- amorphous Al47Mg36Sb17 oxide: ML-r²SCAN (remark: a learned potential made the glass) predicted E$_g$ including tail states 3.3 eV
- a-GeTe (atomic ratio Ge:Te = 11:89): ML-HSE06 (remark: a learned potential made the glass) predicted bandgap energy with band tails omitted 1.2 eV
- a-Si$_{29.6}$Sr$_{3.5}$Sc$_{1.7}$O$_{65.2}$: ML-r²SCAN (remark: a learned potential made the glass) predicted E$_g$ including tail states 4.5 eV
- a-MgGeTeSe (atomic ratio Mg:Ge:Te:Se = 4:10:19:67): ML-HSE06 (remark: a learned potential made the glass) predicted bandgap energy with band tails omitted 1.9 eV
- a-SiTeS (atomic ratio Si:Te:S = 3:13:84): ML-HSE06 (remark: a learned potential made the glass) predicted bandgap energy with band tails omitted 2.5 eV
- amorphous Si78Ta17Al5 oxide: ML-r²SCAN (remark: a learned potential made the glass) predicted E$_g$ including tail states 4.1 eV
- a-SiTe (atomic ratio Si:Te = 15:85): ML-r2SCAN+D3 (remark: a learned potential made the glass) predicted bandgap energy with band tails omitted 1.0 eV
- amorphous Mg70As30 oxide: ML-HSE06 (remark: a learned potential made the glass) predicted E$_g$ including tail states 4.6 eV